Estimates for ideal, clean interfaces

According to ML-predicted r2SCAN+rVV10, orthorhombic SrRuO3(010) with an orthorhombic YSi(111) overlayer has an interface separation energy of 4.43 J/m².

At the ML-predicted r2SCAN+rVV10 level, the ZnAl2O4(001)–Au(001) interface (remark: this method failed a lab check: a work of adhesion's change between two substrates) shows a work of interfacial separation per unit area of 0.78 J/m².

At the ML-predicted r2SCAN+rVV10 level, orthorhombic Bi2GeO5(100) with an orthorhombic Ag2O3(010) overlayer shows an interface separation energy of 1.5 J/m².

According to ML-predicted r2SCAN+rVV10, orthorhombic Ca2Ge(001) with a cubic PrHg(100) overlayer (remark: this method failed a lab check: work of separation) has an interface separation energy of 1.43 J/m².